Predictions of a model fitted to DFT (not simulated directly).

CoGeO9P2 [No. 130] | ML-r²SCAN+U | Debye temperature of the mean phonon frequency 940 K
Cs5TlPb8 [R-3m] | ML-r2SCAN meta-GGA | Debye temperature of the mean phonon frequency 125 K
Dy2S2CN2 [No. 147] | ML-r2SCAN meta-GGA | Debye temperature of the mean phonon frequency 728 K
Na2KP3O9 [No. 2] | ML-r2SCAN meta-GGA | Debye temperature of the mean phonon frequency 897 K
SnLi2GeP2 [No. 186] | ML-r²SCAN+rVV10 | Debye temperature of the mean phonon frequency 426 K
Sr4Mg3Zn3O10 (strontium magnesium zinc oxide) [No. 2] | ML-r²SCAN+U | Debye temperature of the mean phonon frequency 575 K
Ca3ZnSe4 (calcium zinc selenide) [No. 123] | ML-r²SCAN+rVV10 | Debye temperature of the mean phonon frequency 272 K
Ga6Cs3H12Se4Br [No. 186] | ML-r2SCAN meta-GGA | Debye temperature of the mean phonon frequency 1077 K
Tb5Li2As (terbium lithium arsenide) [No. 140] | ML-r2SCAN meta-GGA | Debye temperature of the mean phonon frequency 267 K
Na2Sn2S3 (sodium tin sulfide) [No. 63] | ML-r²SCAN+rVV10 | Debye temperature of the mean phonon frequency 302 K
FeScO3 (iron scandium oxide) [No. 62] | ML-r²SCAN+U | Debye temperature of the mean phonon frequency 693 K
C2Au5NaS [No. 14] | ML-r²SCAN+rVV10 | Debye temperature of the mean phonon frequency 469 K
CuSeS3 [P212121] | ML-r²SCAN+rVV10 | Debye temperature of the mean phonon frequency 396 K
MgScZn2O4 (magnesium scandium zinc oxide) [No. 121] | ML-r2SCAN meta-GGA | Debye temperature of the mean phonon frequency 626 K
Y-Mg compound YMg5 [No. 216] | ML-r2SCAN meta-GGA | Debye temperature of the mean phonon frequency 329 K
Mg2Ga6Ag3Se4 (magnesium gallium silver selenide) [No. 2] | ML-r2SCAN meta-GGA | Debye temperature of the mean phonon frequency 253 K
SrScCr2O6 [No. 148] | ML-r2SCAN meta-GGA | Debye temperature of the mean phonon frequency 687 K
Sr2ZnO3 (strontium zinc oxide) [No. 62] | ML-r2SCAN meta-GGA | Debye temperature of the mean phonon frequency 494 K
Y2OSe2 [No. 14] | ML-r2SCAN meta-GGA | Debye temperature of the mean phonon frequency 376 K
Ge6N [R-3m] | ML-r2SCAN meta-GGA | Debye temperature of the mean phonon frequency 439 K
Sn3P4 (tin phosphide) [No. 215] | ML-r2SCAN meta-GGA | Debye temperature of the mean phonon frequency 399 K
Ca-Cu-Zn compound Ca2CuZn [No. 160] | ML-r2SCAN meta-GGA | Debye temperature of the mean phonon frequency 251 K
ZrY2GeTe6 [No. 166] | ML-r2SCAN meta-GGA | Debye temperature of the mean phonon frequency 206 K
ZrSe (zirconium selenide) [No. 187] | ML-r2SCAN meta-GGA | Debye temperature of the mean phonon frequency 350 K